According to ML-r²SCAN+U, Rb2TlCrF6 [Fm-3m] has a Curie Weiss temperature of -9 K.